## germanium carbide (R3m)
ML-r2SCAN results
mean vibrational frequency: 479 cm^-1

## SrIn3As5H4O15 (I-4)
ML-r²SCAN+rVV10 results
mean vibrational frequency: 518 cm^-1

## manganese diantimonide (Pnnm)
ML-r2SCAN results
mean vibrational frequency: 127 cm^-1

## CsKU2O6F2 (Ima2)
ML-r2SCAN results
mean vibrational frequency: 265 cm^-1

## Sm2Hf2O5Se2 (I4/mmm)
ML-r2SCAN results
mean vibrational frequency: 274 cm^-1

## MgSb4Se7 (C2/m)
ML-r²SCAN+rVV10 results
mean vibrational frequency: 120 cm^-1

## ScCu3Fe4O12 (Im-3)
ML-r²SCAN+U results
mean vibrational frequency: 362 cm^-1

## Eu(SeCN)2 (C2/c)
ML-r2SCAN results
mean vibrational frequency: 413 cm^-1

## Hg2GeO4 (Fddd)
ML-r²SCAN+rVV10 results
mean vibrational frequency: 312 cm^-1

## CsNdS2 (R-3m)
ML-r²SCAN+rVV10 results
mean vibrational frequency: 145 cm^-1

## IrTiNbO6 (P1)
ML-r2SCAN results
mean vibrational frequency: 383 cm^-1

## LaSc3O6 (I-42d)
ML-r2SCAN results
mean vibrational frequency: 339 cm^-1

## K2CaV4O12 (P4/nbm)
ML-r2SCAN results
mean vibrational frequency: 375 cm^-1

## SrAuAl2 (Cmcm)
ML-r2SCAN results
mean vibrational frequency: 164 cm^-1

## RbLaSi2Te2O12 (P312)
ML-r2SCAN results
mean vibrational frequency: 434 cm^-1

## ScIr2Sn2 (P4/nmm)
ML-r2SCAN results
mean vibrational frequency: 134 cm^-1

## scandium(III) telluride (P-31c)
ML-r²SCAN+rVV10 results
mean vibrational frequency: 135 cm^-1

## Sr4Se3S (R-3m)
ML-r²SCAN+rVV10 results
mean vibrational frequency: 131 cm^-1

## Hf4ZrTiN8 (P2221)
ML-r²SCAN+rVV10 results
mean vibrational frequency: 371 cm^-1

## Y4MoIn12 (Im-3m)
ML-r2SCAN results
mean vibrational frequency: 108 cm^-1

## Zn9In2GaAg7Te28 (Imm2)
ML-r²SCAN+rVV10 results
mean vibrational frequency: 109 cm^-1

## AgBSiS4 (I-4)
ML-r²SCAN+rVV10 results
mean vibrational frequency: 308 cm^-1

## chromium(III) fluoride (C2/m)
ML-r²SCAN+U+rVV10 results
mean vibrational frequency: 341 cm^-1

## Ga2Bi4Te9 (Amm2)
ML-r²SCAN+rVV10 results
mean vibrational frequency: 94 cm^-1

## BaCu2 (P6/mmm)
ML-r2SCAN results
mean vibrational frequency: 105 cm^-1

## YSe3I (Pmna)
ML-r²SCAN+rVV10 results
mean vibrational frequency: 127 cm^-1

## La2ZnPtS6 (P21/c)
ML-r2SCAN results
mean vibrational frequency: 191 cm^-1

## Ba5Ir2S9 (P321)
ML-r2SCAN results
mean vibrational frequency: 172 cm^-1

## La2CaAg2CdO6 (P4/mmm)
ML-r2SCAN results
mean vibrational frequency: 243 cm^-1

## AgScGe2O6 (C2/c)
ML-r2SCAN results
mean vibrational frequency: 371 cm^-1

## AgAuS4 (P2/c)
ML-r2SCAN results
mean vibrational frequency: 203 cm^-1

## Ba3Al2C (P4132)
ML-r2SCAN results
mean vibrational frequency: 161 cm^-1